Approximate values from a learned model for known or invented materials (not simulated directly):

We ran ML-HSE06, on the structure from r2SCAN on the indium vanadium oxide In3VO7 (R3m) and found that its electronic contribution to the relative permittivity at the HSE06 level is 3.7.

We ran ML-r2SCAN on CuMg28AuAl2O32 (Cmmm) and found that its ε_∞ is 3.5.

We ran ML-r2SCAN on Sc9Br2ClO12 (R-3c) and found that its ε_∞ is 4.0.

We ran ML-r2SCAN on the strontium zinc ruthenium oxide Sr3ZnRu2O9 (P2_1/c) and found that its r2SCAN-calculated ε_inf is 6.6.

We ran ML-HSE06 on nickel gallate (NiGa2O4) (I-42d) and found that its ε_∞ is 3.6.

We ran ML-r2SCAN on lithium arsenide (Li3As) (Fm-3m) and found that its ε_∞ is 7.6.

When Ca4GeTe2 (I-42d) is calculated with ML-r2SCAN and r2SCAN+rVV10, the ε_∞ is 9.

We ran ML-r2SCAN and r2SCAN+rVV10 on CsLi2BS3 (Pnma) and found that its ε_∞ is 3.4.